Surrogate-model predictions for known or invented materials:

[ML-r2SCAN+rVV10 with HSE06 band edges] Ir(111) on Li2O(110) (antifluorite structure): barrier height Φ_Bn = 4.06 eV
[ML-r2SCAN+rVV10 with HSE06 band edges] Cr(110)/wolframite-structured InTaO₄(010) stack: barrier height Φ_Bn = 1.14 eV
[ML-r2SCAN+rVV10 with HSE06 band edges] Sb(0001)/Zr-terminated orthorhombic perovskite-structured SrZrO₃(010) stack: barrier height Φ_Bn = 2.88 eV
[ML-r2SCAN+rVV10 with HSE06 band edges] Os(0001)/fluorite-structured SrF₂(111) stack: barrier height Φ_Bn = 3.80 eV
[ML-r2SCAN+rVV10 with HSE06 band edges] Os(0001)/Ca-terminated orthorhombic perovskite-structured CaTiO₃(010) stack: barrier height Φ_Bn = 1.15 eV
[ML-r2SCAN+rVV10 with HSE06 band edges] Cu3Au(111) on BN(110) (zinc blende structure): barrier height Φ_Bn = 2.58 eV
[ML-r2SCAN+rVV10 with HSE06 band edges] Ir(001)/rhombohedral perovskite-structured LaAlO₃(112̄0) stack: barrier height Φ_Bn = 2.15 eV
[ML-r2SCAN+rVV10 with HSE06 band edges] K(110)/orthorhombic perovskite-structured YAlO₃(100) stack: barrier height Φ_Bn = 2.21 eV
[ML-r2SCAN+rVV10 with HSE06 band edges] Pb(001)/fluorite-structured CeO₂(111) stack: barrier height Φ_Bn = 0.85 eV
[ML-r2SCAN+rVV10 with HSE06 band edges] TiAl(101) on Si3N4(10−10) (β-silicon nitride structure): barrier height Φ_Bn = 3.07 eV
[ML-r2SCAN+rVV10 with HSE06 band edges] Os(0001)/scheelite-structured CaMoO₄(112) stack: barrier height Φ_Bn = 0.94 eV
[ML-r2SCAN+rVV10 with HSE06 band edges] CuZn(110) on LaAlO3(10−10) (rhombohedral perovskite structure): barrier height Φ_Bn = 1.87 eV
[ML-r2SCAN+rVV10 with HSE06 band edges] Ag(111)/ilmenite-structured ZnTiO₃(0001) stack: barrier height Φ_Bn = 2.24 eV
[ML-r2SCAN+rVV10 with HSE06 band edges] Cr(110)/rock salt-structured NaCl(001) stack: barrier height Φ_Bn = 1.93 eV
[ML-r2SCAN+rVV10 with HSE06 band edges] AgMg(110)/TiO2-terminated cubic perovskite-structured BaTiO₃(001) stack: barrier height Φ_Bn = -0.07 eV
[ML-r2SCAN+rVV10 with HSE06 band edges] Mo(110)/wurtzite-structured BeO(112̄0) stack: barrier height Φ_Bn = 4.96 eV